orthorhombic Ag₂As₂Br₉Ge₂I₃ (space group Pmma) / ML-HSE06 hybrid DFT / estimated band gap 2.3 eV
rhombohedral BrCl₃Mg₂ (space group R-3m) / ML-HSE06 hybrid DFT / estimated band gap 6.5 eV
monoclinic C₂N₄OY₂ (space group C2/c) / ML-HSE06 hybrid DFT / estimated band gap 4.6 eV
Ni3Ti2O7 (space group I4/mmm) / ML-DD-r2SCANH with spin-orbit coupling / estimated band gap 3.0 eV
monoclinic HfK₃LiS₆Zr (space group C2/m) / ML-HSE06 hybrid DFT / estimated band gap 2.6 eV
monoclinic O₈P₂SrTi (space group C2/m) / ML-HSE06 hybrid DFT / estimated band gap 4.2 eV
monoclinic CrNb₂O₆ (space group C2/m) / ML-HSE06 hybrid DFT / estimated band gap 2.1 eV
hexagonal Ce₁₅Co₄Ni₆Pb₉Pt₈ (space group P6₃/mcm) / ML-HSE06 hybrid DFT / estimated band gap 0.0 eV
monoclinic C₃Li₄ (space group C2/m) / ML-HSE06+D3 / estimated band gap 1.6 eV
RbEu(TeO4)2 (space group C2/m) / ML-HSE06 hybrid DFT / estimated band gap 3.4 eV
orthorhombic Cs₈Sb₂Se (space group Immm) / ML-HSE06 hybrid DFT / estimated band gap 1.1 eV
monoclinic MgNbO₈Sr₂Ta (space group Pc) / ML-HSE06 hybrid DFT / estimated band gap 4.8 eV
orthorhombic F₄Si (space group Pbcn) / an ML model of an optimally tuned hybrid with spin-orbit coupling / estimated band gap 11.3 eV
rhombohedral Cd₄S₅Zn (space group R3m) / ML-HSE06 hybrid DFT / estimated band gap 2.2 eV
orthorhombic Ca₆HgMg₂S₉ (space group Pnma) / ML-GW (G0W0@HSE06) / estimated band gap 3.6 eV
monoclinic Al₂O₈PSb (space group P2) / ML-HSE06 hybrid DFT / estimated band gap 4.5 eV